Rough figures, taken from calculations and perturbed at random

4H-SiC, complex of a vanadium-on-silicon substitution and a hydrogen interstitial defect / approximate HSE06 / E_c − ε(-/0) 0.94 eV